Machine-learning estimates, not calculations

{"formula": "3C-SiC", "case": "Ta–vacancy pair moving on the Si sublattice, q = 0", "xc": "estimated DFT-r2SCAN", "migration barrier [eV]": 4.38}